Task: estimate the ML-r2SCAN result for the (120) surface of Cu2HgGeS4 [Pmn21, #31].
Answer: estimated E_gap at the surface 0.28 eV

Task: estimate the ML-r2SCAN result for the (010) surface of Al4GeO4 [Cmc21].
Answer: estimated E_gap at the surface 1.13 eV

Task: estimate the ML-r2SCAN+U result for the (010) surface of Rb2LiMnO4 [P21/m, #11].
Answer: estimated E_gap at the surface 1.91 eV

Task: estimate the ML-r2SCAN+U result for the (010) surface of In3VF6 [Pnnm, #58].
Answer: estimated E_gap at the surface 1.09 eV

Task: estimate the ML-r2SCAN result for the (010) surface of SmRuO4 [C2/c, #15] (remark: 4f levels left out).
Answer: estimated E_gap at the surface 0.58 eV

Q: What does ML-r2SCAN+rVV10 give for the (101) surface of Ba2Zn30Sn3S38 [I41/acd, #142]?
A: The estimated E_gap at the surface is 1.24 eV.

Task: estimate the ML-r2SCAN result for the (20-1) surface of NaInCr2O8 [C2/m, #12].
Answer: estimated E_gap at the surface 2.38 eV

Q: What does ML-r2SCAN+U give for the (0001) surface of NiTcF6 [R-3]?
A: The estimated E_gap at the surface is 1.69 eV.